Calculated results with some random noise added

| Formula | Symmetry | System | Method | Result |
|---|---|---|---|---|
| In2O3 | - | mobile interstitial Ge in charge state +2, bixbyite | approximate r2SCAN | long-range migration barrier (in all three dimensions) 1.15 eV |
| CdTe | F-43m | As migration by the interstitial mechanism, zinc-blende, charge +1 | approximate HSE06 | diffusion barrier (in all three dimensions) 0.7 eV |
| Al2O3 | C2/m | interstitial S atoms, q = -2, θ-phase | approximate HSE06 | hopping barrier for long-range diffusion (along [0 1 0]) 1.8 eV |